* SrMgTaNb₆AlO₂₁ [Pmn2₁, #31]: ML-r²SCAN static k value 72